Surrogate-model predictions

## diamond cubic Si in Fd-3m, defect pair of an interstitial cobalt atom and an interstitial vanadium atom
surrogate HSE06 results
remark: shallow levels aren't counted
E_CBM - E(2+/+): 0.69 eV

## 4H-SiC in P6_3mc, magnesium–selenium defect pair (Mg_{C}–Se_{Si})
ML-HSE06 results
Eb ((Mg_{C}–Se_{Si})^× from Mg_{C}′′ + Se_{Si}^••, energy cost of separating the pair): 3.5 eV

## alpha-Al2O3, beryllium–germanium defect pair (Be_{Al}–Ge_{Al})
ML-HSE06 results
Eb ((Be_{Al}–Ge_{Al})^• from Be_{Al}^× + Ge_{Al}^•, energy cost of separating the pair): 0.24 eV

## baddeleyite (ZrO2), defect pair of an oxygen self-interstitial and an interstitial vanadium atom
ML-estimated HSE06 results
Eb (neutral pair from neutral constituents, energy cost of separating the pair): 3.63 eV

## beta-Ga2O3 in C2/m, Y on Ga's site next to interstitial Ga
estimated HSE06 results
Eb ((Y_{Ga}–Ga_{i})^• from Y_{Ga}^× + Ga_{i}^•, energy cost of separating the pair): 0.23 eV

## zinc-blende CdTe in F-43m, tungsten–tungsten defect pair (W_{Cd}–W_{Cd})
estimated HSE06 results
remark: shallow levels aren't counted
E(4+/3+) - E_VBM: 0.03 eV

## InGaZnO4 in P2/m, Se on O's site next to Si on Ga's site, an ordered alloy
ML-predicted HSE06 results
remark: shallow levels aren't counted
E(2+/+) - E_VBM: 0.53 eV

## 2H-WS2, iron–hydrogen defect pair (Fe_{W}–H_{i})
surrogate HSE06 results
remark: shallow levels aren't counted
E(+/-) - E_VBM: 0.29 eV

## GaN in P63mc, P migration by the vacancy mechanism, wurtzite, on N's site, paired with a vacancy of N, charge -1
estimated r2SCAN results
migration barrier: 4.28 eV

## monoclinic HfO2, arsenic–titanium defect pair (As_{Hf}–Ti_{Hf})
ML-HSE06 results
Eb ((As_{Hf}–Ti_{Hf})′′ from As_{Hf}′ + Ti_{Hf}′, energy cost of separating the pair): 0.01 eV

## cubic InP in F-43m, beryllium–lithium defect pair (Be_{In}–Li_{In})
ML-HSE06 results
remark: shallow levels aren't counted
E(-/2-) - E_VBM: 0.52 eV

## BN in F-43m, Cd migration by the interstitial mechanism, zinc-blende, charge +2
estimated r2SCAN results
migration barrier: 1.46 eV

## rutile GeO2 in P42/mnm, Sc on Ge's site next to interstitial N
ML-estimated HSE06 results
remark: shallow levels aren't counted
E(2+/+) - E_VBM: 0.71 eV

## zinc-blende SiGe in F-43m, B on Si's site next to N on Si's site, an ordered alloy
surrogate HSE06 results
remark: shallow levels aren't counted
E(-/2-) - E_VBM: 1.02 eV

## hafnon (HfSiO4), chlorine–phosphorus defect pair (Cl_{O}–P_{Si})
ML-predicted HSE06 results
remark: shallow levels aren't counted
E(2+/0) - E_VBM: 4.81 eV

## bulk 2H-MoS2, iodine interstitial migration, 1+ charge state
ML-estimated r2SCAN results
migration barrier: 0.67 eV

## zircon-type ZrSiO4, germanium–strontium defect pair (Ge_{Si}–Sr_{Zr})
ML-predicted HSE06 results
Eb ((Ge_{Si}–Sr_{Zr})^× from Ge_{Si}^× + Sr_{Zr}^×, energy cost of separating the pair): 0.05 eV

## rock-salt MgO, gallium interstitial migration, 1- charge state
ML-r2SCAN results
migration barrier: 0.81 eV

## hexagonal La2O3 in P-3m1, N on O's site next to interstitial Li
ML-predicted HSE06 results
Eb (neutral pair from neutral constituents, energy cost of separating the pair): 3.05 eV

## 3C-GaP, vacancy–manganese defect pair (V_{P}–Mn_{i})
surrogate HSE06 results
remark: shallow levels aren't counted
E_CBM - E(+/0): 1.55 eV

## wurtzite ZnO, rhenium–lithium defect pair (Re_{Zn}–Li_{i})
ML-HSE06 results
remark: shallow levels aren't counted
E_CBM - E(3+/2+): 1.06 eV

## LiTaO3 in R3c, Au migration by the interstitial mechanism, rhombohedral, charge -1
ML-r2SCAN results
migration barrier: 1.31 eV

## zinc-blende AlAs, palladium interstitial migration, neutral charge state
ML-predicted r2SCAN results
migration barrier: 0.41 eV

## low quartz (SiO2), sodium–silicon defect pair (Na_{Si}–Si_{i})
ML-HSE06 results
Eb ((Na_{Si}–Si_{i})^•• from Na_{Si}^× + Si_{i}^••, energy cost of separating the pair): 4.83 eV